Estimated by a model fitted to DFT

estimated HSE06 predicts that a single Al vacancy immediately neighbouring As at a site normally held by O in θ-Al2O3 (remark: shallow levels aren't counted) has a transition level below conduction band (+2/0) of 4.38 eV. estimated HSE06 gives the nearest-neighbour configuration of one Al atom in place of a host Ca atom and Ni substituting for Ca in CaF2 (space group Fm-3m) a binding energy of the pair in charge state -3 of 0.35 eV. ML-predicted r2SCAN predicts that diffusing Be interstitials in the +2 charge state in LiTaO3 (rhombohedral) has a migration barrier of 1.01 eV. estimated HSE06 gives Mg on the Zr site paired with Mg at a Zr site in Hf0.5Zr0.5O2 in hafnia's polar orthorhombic form, with Hf and Zr in alternate (001) planes a binding energy when E_F lies at the host's own trapped hole's level of 0.89 eV. ML-estimated HSE06 gives the 1NN complex of a single Bi atom replacing Si with Sb on the C sublattice in 4H-SiC a complex binding energy for total charge 0 of 0.54 eV. ML-estimated HSE06 gives Cu at a site normally held by Ga next to the Y-on-Ga substitution in ZB GaAs a reaction energy gain for Cu_Ga(-1) + Y_Ga(0) → Cu_Ga–Y_Ga(-1) of 0.1 eV. surrogate HSE06 predicts that Mg on In's site next to a vacancy of In in CuAu-type InGaAs2 (an ordered alloy) has a binding energy (positive if they attract) (Fermi level at the valence band's top) of 0.66 eV. surrogate HSE06 gives a nearest-neighbor pair of a Fe_i interstitial and a Na_Hf substitution in monoclinic HfO2 (space group P21/c) a complex binding energy, Na_Hf(-1) + Fe_i(+2) → Na_Hf–Fe_i(+1) of 3.21 eV. estimated HSE06 predicts that the C_Se-V_Se pair [0] in ZnSe (zinc-blende) has a migration enthalpy of 2.01 eV. surrogate HSE06 predicts that Al on Ga's site next to Sr on Ga's site in wurtzite GaN (remark: shallow levels aren't counted) has a 0/-1 level below the conduction band minimum of 2.51 eV. surrogate HSE06 gives germanium migration by the interstitial mechanism in ZnS (space group F-43m) (zinc-blende, charge +2) a migration barrier of 0.94 eV. ML-predicted HSE06 predicts that a complex of substitutional P on the O sublattice and an extra, interstitial Sc atom in bixbyite Sc2O3 has a binding energy (positive if they attract) (P_O(-1) + Sc_i(+3) → P_O–Sc_i(+2)) of 1.82 eV. surrogate r2SCAN gives Co(i), q = +1 in ZnTe (space group F-43m) (zinc-blende) a migration barrier of 0.47 eV. ML-estimated HSE06 gives vacancy-mediated B diffusion in YOF (space group R-3m) (rhombohedral, on Y's site, paired with a vacancy of Y, charge -3) a migration barrier of 2.4 eV. ML-estimated HSE06 predicts that the 1NN complex of the Hf_i defect with the Fe-on-Si substitution in zircon-type HfSiO4 (remark: shallow levels aren't counted) has a position of the +3/+2 level above the VBM of 2.89 eV. estimated HSE06 predicts that substitutional Cd on the La sublattice paired with an extra, interstitial N atom in hexagonal La2O3 (space group P-3m1) (remark: shallow levels aren't counted) has a ε(-2/-4) referenced to the valence band edge of 5.09 eV. ML-estimated HSE06 gives S on N's site next to interstitial Li in wurtzite AlN a binding energy when E_F lies at the conduction band's bottom of 0.97 eV. surrogate HSE06 predicts that an extra, interstitial Be atom paired with a Cr_i interstitial in alpha-quartz SiO2 (space group P3221) has a binding energy (positive if they attract) (Be_i(0) + Cr_i(-1) → Be_i–Cr_i(-1)) of 0.81 eV. ML-HSE06 gives strontium in place of one indium atom paired with a Ni_i interstitial in bixbyite In2O3 a binding energy (positive if they attract) (Sr_In(-1) + Ni_i(+1) → Sr_In–Ni_i(0)) of 0.63 eV. ML-HSE06 predicts that an I_O substitution next to an extra, interstitial Co atom in wurtzite ZnO (space group P63mc) (remark: shallow levels aren't counted) has a depth of the +3/+2 level below the CBM of 1.79 eV. ML-HSE06 predicts that substitutional Sr on the W sublattice next to interstitial Cl in bulk 2H-WS2 has a reaction energy gain for Sr_W(-2) + Cl_i(+1) → Sr_W–Cl_i(-1) of 1.59 eV. ML-r2SCAN predicts that Ca_Ge–V_Ge pair in the -4 charge state in Ge (space group Fd-3m) (diamond-cubic) has a rate-limiting migration barrier of 1.97 eV. ML-estimated HSE06 predicts that Se occupying one C site immediately neighbouring a single Be interstitial in diamond (remark: shallow levels aren't counted) has a location of ε(+1/0) above the valence band edge of 3.54 eV. estimated HSE06 predicts that the nearest-neighbour pair of the Cu_i defect and interstitial Fe in monoclinic ZrO2 has a binding energy of the pair in charge state +3 of -0.06 eV.